Machine-learning estimates, not calculations

Compound; Space group; System; Theory; Pairing energy for (Pt_C-Mn_i)[-1] formed from Pt_C[-1] + Mn_i[0] (energy released on pairing) [eV]
C; Fd-3m; Pt–Mn complex (Pt_C–Mn_i); ML-HSE06; 4.34